This document contains no calculations or measurements, only machine-learned estimates of what each named method would give. Some random noise has been added.

According to estimated HSE06, the binding energy for one Ti atom in an interstitial position paired with an interstitial Hf atom at nearest-neighbour distance in SrTiO3 (I4/mcm) (remark: all defects neutral) equals 0.1 eV.
The pairwise binding energy obtained with estimated HSE06 for W occupying one Al site directly beside the N interstitial in wurtzite AlN (remark: all defects neutral) is 2.6 eV.
With estimated HSE06, the pair stabilization energy (energy saved by combining two neutral defects into a neutral complex) for bixbyite Sc2O3 containing Ni occupying one Sc site and a single C atom replacing O as nearest neighbours is 1.9 eV.
[estimated HSE06] The binding energy (energy released when two neutral defects form a neutral pair) for the Co_Mg substitutional defect with interstitial Zr as its nearest neighbour in rock-salt MgO is 7.0 eV.
In this work, the neutral-state binding energy for Sn at a site normally held by La next to the As_O substitutional defect in La2O3 (P-3m1) at the estimated HSE06 level is 3.8 eV.
With estimated HSE06, the neutral binding energy (referenced to the two isolated neutral defects, positive if pairing is favoured) for crystalline InGaZnO4, with Ga and Zn ordered in rows containing a single Sb atom replacing O and Bi at a site normally held by Ga as nearest neighbours is 1.3 eV.
Our estimated HSE06 estimate of the neutral complex binding energy for the nearest-neighbour configuration of the Be_Si substitutional defect and substitutional Na on the Zr site in zircon, ZrSiO4 is 1.4 eV.
We consider a single Pd interstitial directly beside Zr on the Zn sublattice in ZnO, for which the estimated HSE06 pair dissociation energy (energy needed to split the neutral pair into isolated neutral defects) is 1.4 eV.
Note that the estimated HSE06 pair binding strength (energy by which the neutral pair lies below its separate neutral constituents) for a single O interstitial and F on the Se sublattice in adjacent positions in the ZnSe lattice is 3.2 eV.
The binding energy (neutral pair relative to its separate neutral parts, positive if bound) that estimated HSE06 assigns to one Br atom in place of a host S atom and the Mn interstitial on neighbouring sites in MoS2 (P63/mmc) is 0.07 eV.
Result for interstitial Ni adjacent to a single S interstitial in BAs (F-43m) (remark: all defects neutral), estimated HSE06 level, defect-defect binding energy: about 1.47 eV.
If you need the pair binding energy (energy of the isolated neutral defects minus that of the neutral pair) for one As atom in place of a host Ga atom with the Ga vacancy as its nearest neighbour in Ga2O3 (C2/m), estimated HSE06 gives about 5.0 eV.
[estimated HSE06] The defect-defect binding energy for F at a site normally held by O in the first coordination shell of In occupying one La site in La2O3 (P-3m1) (remark: all defects neutral) is about 0.7 eV.
Using estimated HSE06, we find that the defect-pair binding energy for a single Al adatom paired with the Zn adatom at nearest-neighbour distance in monolayer MoSe2 (remark: all defects neutral) is 1.8 eV.
For a system consisting of an extra Cr atom between lattice sites in the first coordination shell of an extra B atom between lattice sites in CdTe, the estimated HSE06 neutral-pair binding energy is 3.41 eV.
Property: neutral complex binding energy; system: a single Pd atom replacing W next to Mo occupying one W site in bulk 2H-WS2; estimated HSE06 value: about 0.11 eV.
[estimated HSE06] The binding energy (cost of moving the two defects far apart, all species neutral) for an extra Cr atom between lattice sites next to the Cr-on-Ga substitution in crystalline InGaZnO4, with Ga and Zn ordered in rows is 1.2 eV.
With estimated HSE06, the association energy (energy released on pairing, with all species neutral) for the nearest-neighbour configuration of F on the As sublattice and a single Nb atom replacing Al in zinc-blende AlAs is 0.6 eV.
